Estimated by a model fitted to DFT

Task: estimate the ML-r2SCAN+rVV10 result for R-3 ZnPtF6(01-12) on Pcca BiGaO3(010).
Answer: W$_{sep}$ 0.4 J m-2

Q: What does ML-r2SCAN+rVV10 give for orthorhombic tungsten ditelluride (001) on top of hexagonal NbAu$_{2}$(10-10)?
A: The W$_{sep}$ is 1.7 J m-2.

Task: estimate the ML-r2SCAN+rVV10 result for trigonal IrGe$_{4}$(10-10) on top of hexagonal Nb$_{2}$AlC(0001).
Answer: W$_{sep}$ 4 J m-2

Task: estimate the ML-r2SCAN+rVV10 result for nickel(001) on a dimolybdenum nitride (001) (anti-anatase type) substrate (remark: this method has passed no lab check, and failed one on pairs that react).
Answer: W$_{sep}$ 4 J m-2

Q: What does ML-r2SCAN+rVV10 give for Fm-3m AgBr(100) on Fm-3m Li2O(111)?
A: The W$_{sep}$ is 0.4 J m-2.

Task: estimate the ML-r2SCAN+rVV10 result for cubic tantalum(110) on top of orthorhombic Ir$_{3}$Si$_{4}$(100).
Answer: W$_{sep}$ 4.3 J m-2

Task: estimate the ML-r2SCAN+rVV10 result for molybdenum(110) on a V-terminated trivanadium silicide (111) (A15 type) substrate (remark: this method has passed no lab check, and failed one on pairs that react).
Answer: W$_{sep}$ 4.8 J m-2

Q: What does ML-r2SCAN+rVV10 give for hexagonal cobalt(10-10) on top of orthorhombic BaPd(010)?
A: The W$_{sep}$ is 1.7 J m-2.

Task: estimate the ML-r2SCAN+rVV10 result for tetragonal TaRu(110) on top of tetragonal boron arsenate (100) (remark: this method failed a lab check: work of separation).
Answer: W$_{sep}$ 3.3 J m-2

Q: What does ML-r2SCAN+rVV10 give for P63mc MoN(11-20) on Pm-3m PaIr3(111)?
A: The W$_{sep}$ is 4.2 J m-2.

Q: What does ML-r2SCAN+rVV10 give for Im-3m Cr(110) on Fm-3m CoSi2(111)?
A: The W$_{sep}$ is 3.9 J m-2.

Q: What does ML-r2SCAN+rVV10 give for tetragonal barium titanate (100) on top of rhombohedral Ca$_{2}$AsI(10-14)?
A: The W$_{sep}$ is 1 J m-2.

Q: What does ML-r2SCAN+rVV10 give for Fm-3m Al(111) on P63mc ZnS(10-10) [4H polytype] (remark: this method failed a lab check: work of separation)?
A: The W$_{sep}$ is 0.8 J m-2.

Task: estimate the ML-r2SCAN+rVV10 result for Mg(0001) on PdSi(111) (MnP structure) (remark: this method has passed no lab check, and failed one on pairs that react).
Answer: W$_{sep}$ 2.1 J m-2

Task: estimate the ML-r2SCAN+rVV10 result for Fm-3m Ir(100) on Pm-3m Na3OCl(110) (remark: this method failed a lab check: work of separation).
Answer: W$_{sep}$ 0.8 J m-2

Q: What does ML-r2SCAN+rVV10 give for strontium(111) on a vanadium monoboride (111) (CrB type) substrate (remark: this method has passed no lab check, and failed one on pairs that react)?
A: The W$_{sep}$ is 2.1 J m-2.

Q: What does ML-r2SCAN+rVV10 give for cubic ScPt(110) on top of monoclinic neodymium diselenide (100) (remark: this method failed a lab check: work of separation)?
A: The W$_{sep}$ is 1.4 J m-2.

Q: What does ML-r2SCAN+rVV10 give for hexagonal YCu$_{5}$(0001) on top of hexagonal sodium phosphide (0001) (remark: this method failed a lab check: work of separation)?
A: The W$_{sep}$ is 1.4 J m-2.

Q: What does ML-r2SCAN+rVV10 give for cubic rubidium hydride (110) on top of monoclinic gallium oxide (100)?
A: The W$_{sep}$ is 1 J m-2.

Task: estimate the ML-r2SCAN+rVV10 result for Fm-3m Co2MnSi(110) on I4/mcm Hf2Si(001).
Answer: W$_{sep}$ 4.1 J m-2

Q: What does ML-r2SCAN+rVV10 give for orthorhombic nickel monoboride (111) on top of cubic ScNi$_{2}$(110)?
A: The W$_{sep}$ is 4.3 J m-2.

Task: estimate the ML-r2SCAN+rVV10 result for tetragonal indium(101) on top of hexagonal cadmium selenide (10-10) (remark: this method failed a lab check: work of separation).
Answer: W$_{sep}$ 0.5 J m-2

Q: What does ML-r2SCAN+rVV10 give for cubic VTc(110) on top of cubic cesium fluoride (100) (remark: this method failed a lab check: work of separation)?
A: The W$_{sep}$ is 0.5 J m-2.

Q: What does ML-r2SCAN+rVV10 give for tin(100) on a nickel disilicide (110) (fluorite type) substrate (remark: this method has passed no lab check, and failed one on pairs that react)?
A: The W$_{sep}$ is 1.3 J m-2.